Formula & Functional & Remark & n-type Schottky barrier [eV] \\
\hline
hexagonal NbSi₂(101̄0) on top of sillenite Bi₁₂GeO₂₀(100) & ML-r²SCAN+rVV10 with HSE06 band edges & this method failed a lab check & 0.7 \\
trigonal Sb₂Te(0001) on top of orthorhombic Ba₂ZnAs₂(010) & ML-r²SCAN+rVV10 with HSE06 band edges & this method failed a lab check & 0.8 \\
cubic TbHg(100) on top of tetragonal Sr₂ZnN₂(001) & ML-r²SCAN+rVV10 with HSE06 band edges & this method failed a lab check; 4f levels left out & 0.3 \\
Pm-3m LuMg(110) on Pnma SnSe(100), fit 2 & ML-r²SCAN+rVV10 with HSE06 band edges & this method failed a lab check & 0.1 \\
trigonal Ta₂C(101̄0) on top of trigonal Pr₂O₂Se(0001) & ML-r²SCAN+rVV10 with HSE06 band edges & this method failed a lab check; 4f levels left out & 0.7 \\
hexagonal AuSn(101̄1) on top of orthorhombic P₂O₅(100) & ML-r²SCAN+rVV10 with HSE06 band edges & this method failed a lab check & 1.0 \\
R32 Ni3S2(10-11) on P-62m CaAgP(10-10) & ML-r²SCAN+rVV10 with HSE06 band edges & this method failed a lab check & 0.2 \\
Pm-3m LaCd(100) on Ia-3 Sc2O3(100) & ML-r²SCAN+rVV10 with HSE06 band edges & this method failed a lab check & 0.8 \\